Bi4MnFe3O12 (P1); ML-HSE; high-frequency dielectric constant ε∞: 6.06
Ca3Sc3N5 (P-1); ML-r²SCAN; high-frequency dielectric constant ε∞: 6.10